Estimates, from a fitted model

# ML-estimated melting temperature T_m [K]
PdZn₂ = 1100
YCl = 1300
Rb₂PdBr₄ = 740
Ca₂CeTa₂N₆ = 2000
O24Si5Sr14 = 2200
LiBiSe2 = 1100
HfS = 2500
AgSi(PSe₃)₂ = 890
Fm-3m DySe = 2500
Ce₃AlNiS₇ = 1800
LiNi = 990
TbHo = 1500
Fm-3m KTb = 830
InH₂ = 360
HoV₄HO₁₂ = 1200
BeCo3Cl8 = 740
ZnGeSb2 = 770
Ti₃GeO₈ = 1800
I4/mcm Rb₅Te₃ = 1000
Ag2MgSnSe4 = 1100
Zr2Ti15Ga9Pd = 1700
Cmcm NdSi₂Ni = 1800
NiV₂ = 1600
P2₁/c N₆F₄O₂ = 190